1. Cu5RuO4 (P21/m): ML-DFT (PBEsol) resistivity at 300 K 80 μΩ cm
2. In₃GeTe₄ (R3̄m): ML-DFT (r2SCAN) resistivity at 300 K 79 μΩ cm
3. Pt₄CuZn (P4/mmm): ML-DFT (r2SCAN) resistivity at 300 K 6.1 μΩ cm
4. GdCr₁₂Ge₄C (P2₁): ML-DFT (PBEsol) resistivity at 300 K 147 μΩ cm
5. KHf₃Te₆ (C2/m): ML-DFT (r2SCAN) resistivity at 300 K 101 μΩ cm
6. Th3P4-type Sm₃S₄: ML-DFT (r2SCAN) resistivity at 300 K 266 μΩ cm
7. Dy₂Ti₂Pb (P4/mbm): ML-DFT (r2SCAN) resistivity at 300 K 130 μΩ cm
8. Nb₂P₂O₅ (P4mm): ML-DFT (r2SCAN) resistivity at 300 K 34.9 μΩ cm
9. CuSn₂Bi₂Au (C2/m): ML-PBEsol with spin–orbit coupling resistivity at 300 K 31.1 μΩ cm
10. Hf₂PtZn (P2₁/m): ML-DFT (r2SCAN) resistivity at 300 K 42.7 μΩ cm
11. BaUCuPd5S12 (P-3m1): ML-DFT (PBEsol) resistivity at 300 K 105 μΩ cm
12. Hf₅Be₃ZnB₃ (I4/mcm): ML-DFT (r2SCAN) resistivity at 300 K 40.2 μΩ cm